At the ML-r2SCAN with HSE06 band edges level, N at the Se position in Sr2Zn2O2SeS [P3m1, No. 156] (remark: further charges may be stable) shows an acceptor ionization energy (0/-1) of 1.0 eV.
According to ML-DFT (r2SCAN), Mn75Ti14B11 metallic glass (remark: a learned potential made the glass) has a volumetric mass density of 5.8 g/cm³.